Task: estimate the ML-r²SCAN+rVV10 result for monolayer PtTe₂/Pt(110).
Answer: rigid work of separation 2.17 J/m2

Q: What does an ML model of the study of a defect (r²SCAN, against HSE06's band edges) give for tin replacing gallium (Sn_{Ga}) in GaAs (gallium arsenide) (F4̄3m) (remark: further charges may be stable)?
A: The E_form (mid-gap Fermi level, growth conditions favoring the defect) is 0.32 eV.

Q: What does ML-RPBE give for a (401̄) slab of Mo₃GaLa₅ (Cm)?
A: The E_ad of C using RPBE is 1.44 eV.

Task: estimate the ML-r²SCAN result for Li₆Mn₁₀Fe₃Si₁₁Ni₁₀ (P4mm).
Answer: shear modulus 69 GPa

Task: estimate the ML-r²SCAN result for Ba₃Sc₄CrNCl₇ (P1̄).
Answer: bulk modulus B 34.7 GPa

Q: What does ML-r²SCAN give for a (110) slab of C₁₈H₁₇NO₄ (P2₁) (from the bulk band edges)?
A: The ionisation energy is 5.63 eV.

Task: estimate the ML-HSE06 with spin–orbit coupling result for the interface of Al₀.₆₂₅In₀.₃₇₅As with Al₀.₅Ga₀.₅As₀.₂₅Sb₀.₇₅ (substrate: In₀.₆₈₇₅Al₀.₃₁₂₅P(001)) (remark: this method failed a lab check).
Answer: ΔE_v (first layer relative to the second layer) -0.90 eV

Q: What does ML-r²SCAN+rVV10 give for Ni2OSe2 (P21/m)?
A: The predicted bandgap energy is 0.00 eV.

Task: estimate the ML-r²SCAN result for a (110) slab of BaIr₂Ga₄ (P4₂/mnm).
Answer: DFT-r2SCAN adsorption energy of atomic oxygen -0.80 eV

Task: estimate the ML-r²SCAN with HSE06 band edges result for NbB on N-terminated diamond(001) (remark: this method failed a lab check).
Answer: electron injection barrier 3.51 eV

Task: estimate the ML-r²SCAN with hybrid band edges result for the InP/amorphous Al₀.₇Sc₀.₃O₁.₅ interface (remark: a learned potential made the glass; this method failed a lab check).
Answer: conduction band offset (CBO, the insulator relative to the semiconductor) 2.94 eV

Task: estimate the ML-r²SCAN+D3 result for a-Ga₇Ge₂₀S₇₃ (at.%) (remark: a learned potential made the glass).
Answer: predicted bandgap without tail states 2.17 eV